Estimated by a model fitted to DFT

ZnO [P63mc], Y_i^+3, wurtzite | surrogate HSE06 | migration barrier: 1.07 eV
α-Al2O3, Mn atom at an interstitial site, q = +4 | estimated r2SCAN | migration energy: 3.65 eV
ZnSe, diffusing P interstitials [-1], zinc-blende | surrogate r2SCAN | migration barrier: 0.81 eV
ZnTe, Ge interstitial carrying total charge +1, zinc-blende | ML-predicted r2SCAN | activation energy for migration: 0.65 eV